# A fitted model's guesses for real and hypothetical materials

β-YF3-structured YF3(001) covered by Pb(111) by ML-r²SCAN+rVV10 with HSE06 band edges -> n-type Schottky barrier 4.16 eV
HfGa2N3 (Immm), (103) surface by ML-DFT-r2SCAN -> fluorine adsorption energy calculated with the r²SCAN functional -1.89 eV
LaY0.75Al0.25O3/Ag0.5K0.5TaO3, pseudomorphic on SrZr0.5Ti0.5O3(001) by an ML model of a dielectric-dependent hybrid + SOC (remark: this method failed a lab check) -> conduction band offset ΔE_c (positive if lower in LaAl0.25Y0.75O3) -2.92 eV
Sr4HfO6 (R-3c), (11-20)-oriented surface by ML-DFT-r2SCAN -> valence band maximum below the vacuum level 4.07 eV
Ba3Fe3In (Cmcm), (130)-oriented surface by an ML model of the study of adsorption in HSE06+D4 (starting from r²SCAN's structures) -> E_ads of CH3 (HSE06+D4) 0.15 eV
cubic InP(110) covered by cubic TaN(100) by ML-r²SCAN+rVV10 (remark: this method failed a lab check) -> work of separation 1.35 J/m2
MgAl3SiP5 (P1), (121)-oriented surface by ML-DFT-r2SCAN -> valence band maximum below the vacuum level 5.74 eV
amorphous Ba81B14Al5 oxide by ML-r²SCAN with HSE06's shift (remark: a learned potential made the glass; this method failed a lab check) -> estimated E_Tauc 3.89 eV
cobalt niobate (CoNb2O6) (P42/mnm), (110)-oriented surface by ML-r²SCAN+U -> E_surf 0.89 J/m2
SnAgF5 (P-1), (10-1)-oriented surface, from the bulk band edges by ML-DFT-r2SCAN -> valence band maximum below the vacuum level 7.46 eV
SbVO4 (I41/amd), C_O center by ML-r²SCAN with HSE06 band edges (remark: further charges may be stable) -> (0/+1) defect level above the top of the valence band 1.38 eV
WSi2N4 monolayer/TaC(100) interface by ML-r²SCAN+rVV10 with HSE06 band edges (remark: this method failed a lab check) -> n-type Schottky barrier 0.39 eV
calcium thiosilicate (Ca2SiS4) (P21/m), (001)-oriented surface by ML-DFT-r2SCAN -> E_surf 0.39 J/m2
film of hexagonal Yb3Si5(10-10) on rhombohedral FeBO3(0001) by ML-r²SCAN+rVV10 with HSE06 band edges (remark: this method failed a lab check) -> n-type Schottky barrier 1.05 eV
Ga2SnTe (I-42d) by ML-r²SCAN+rVV10 -> effective mass of electrons 0.051 m_e
Ba5AlTi4O15 (Cm), V_Al^{0} center, Al-rich conditions by ML-DFT-r2SCAN -> defect formation enthalpy ΔH_f 9.78 eV
baryte-structured BaSO4(100) covered by W(110) by ML-r²SCAN+rVV10 (remark: this method failed a lab check) -> work of separation 0.73 J/m2
Sn3MoO6 (P-1), (001)-oriented surface by ML-r²SCAN+rVV10 -> E_surf 0.23 J/m2
Sc2PdMn3 (R-3m) by ML-DFT-r2SCAN -> rigidity modulus 55 GPa
Gd5B5N6O6 (Ama2) by ML-DFT-r2SCAN -> effective mass of electrons 2.35 m_e
AgCoPO4 (I-4) by ML-r²SCAN+U -> ΔE_f -1.73 eV per atom
Mg7TaTi2O13 (P4/n), evaluated at temperature T = 300 K by ML-DFT-r2SCAN -> monoisotopic lattice thermal conductivity 6.6 W/m·K
Na(HNO3)3(NO3) (R3) by ML-DFT-HSE06 -> estimated bandgap 5.29 eV
Sc3PtCu (Pm-3m) by ML-DFT-r2SCAN -> K_0 101 GPa
amorphous Zn52Fe31In17 oxide by ML-r²SCAN+rVV10 (remark: a learned potential made the glass) -> dens. 5.74 g/cm^3
CuMg3Ti (Cmcm), (151)-oriented surface by ML-DFT-r2SCAN -> E_surf 1.09 J/m2
crystalline Ti3TaC4 on amorphous ZrO2 with 2 O/nm² between them by ML-DFT-r2SCAN (remark: a learned potential made the glass; this method failed a lab check) -> effective workfunction Φ_eff 4.00 eV
AgSe homobilayer by ML-r²SCAN+rVV10 (remark: this method failed a lab check) -> work of separation 0.383 J/m2
PbSnO3/LaScO3, pseudomorphic on YInO3(001) by an ML model of a dielectric-dependent hybrid + SOC (remark: this method failed a lab check) -> valence band offset ΔE_v (positive if lower in LaScO3) 0.53 eV
bismuth oxysulfide (Bi2O2S) (I4/mmm), V_S center by ML-r²SCAN with HSE06 band edges (remark: further charges may be stable) -> (0/+1) defect level above the top of the valence band 1.47 eV
Li2HfTi3Ga3N3 (Cm), (010)-oriented surface by ML-DFT-r2SCAN -> E_surf 1.46 J/m2
La8CoNi2Ru (P2/m) by ML-DFT-r2SCAN -> ΔE_f -0.14 eV per atom